A H_i center in double perovskite TiZnLa2O6 was studied in ML-HSE06 hybrid DFT (remark: further charges may be stable), where its (+/0) donor level above the valence band equals 3.77 eV.

Within ML-r²SCAN with HSE06 band edges, a Zr_Sc center in ScBO3 (R-3c) (remark: further charges may be stable) is found to have a (+/0) donor level above the valence band of 5.41 eV.